Formula & Symmetry & Method & Result \\
\hline
Ba2Pd4GaP3 & P6/mmm & ML-r2SCAN meta-GGA & plasma energy ħω_p 4.17 eV \\
HfIrCuZn & #216 & ML-r2SCAN meta-GGA & plasma energy ħω_p 5.02 eV \\
SrNiN2 & P4/mmm & ML-r2SCAN meta-GGA & plasma energy ħω_p 3.27 eV \\
Ca₂Zn₃Sn₂Pt₂ & #215 & ML-r2SCAN meta-GGA & plasma energy ħω_p 4.33 eV \\
Li3AgZn & P21/m & ML-r2SCAN meta-GGA & plasma energy ħω_p 6.12 eV \\
Ta₁₂Ti₂VB₁₈ & #1 & ML-r2SCAN meta-GGA & unscreened plasma frequency ω_p from the r²SCAN functional 3.93 eV \\
Ca₃Zr₃Ta₂C₈ & #129 & ML-r2SCAN meta-GGA & plasma energy ħω_p 2.70 eV \\
Pd₃TaOs₈ & #160 & ML-r2SCAN meta-GGA & plasma energy ħω_p 4.45 eV \\
V₆Pt₄Rh₉Au₁₅ & #12 & ML-r2SCAN meta-GGA & plasma energy ħω_p 2.66 eV \\
Sc₂RhPtIn₄ & #38 & ML-r2SCAN meta-GGA & plasma energy ħω_p 3.96 eV \\
Cu₂NiTe₄ & #74 & ML-r2SCAN meta-GGA & plasma energy ħω_p 3.88 eV \\
CoPdPt₃ & #12 & ML-r2SCAN meta-GGA & plasma energy ħω_p 4.80 eV \\